Estimated by a model fitted to DFT

Task: estimate the ML-predicted DFT (r2SCAN) result for carbon-vacancy-assisted migration of carbon-site indium in 4H-silicon carbide (+1 charge state).
Answer: migration barrier 5.74 eV